Learned estimates of DFT results for possibly hypothetical materials (not calculations).

[ML-r2SCAN with HSE06 band edges] ZnO(10-10) covered by Au3Cu (remark: this method failed a lab check): Schottky barrier to the conduction band = 0.4 eV